Formula & Space group & System & Theory & Remark & Result \\
\hline
MnCo10Al9 & I4/m & - & ML-r²SCAN & - & estimated VBM–CBM gap 0.00 eV \\
Cu2SiTe3 & Cc & point defect H(i) & an ML model of the study of a defect (r²SCAN+rVV10, against HSE06's band edges) & further charges may be stable & defect formation energy at mid-gap under the most favorable growth conditions 1.06 eV \\
Fe8Te7Se & Cmcm & - & ML-r²SCAN+rVV10 & without LO-TO splitting & top zone-centre optical mode 262 cm^-1 \\
half-Heusler HoNiSb & - & - & ML-r²SCAN & without LO-TO splitting & top zone-centre optical mode 176 cm^-1 \\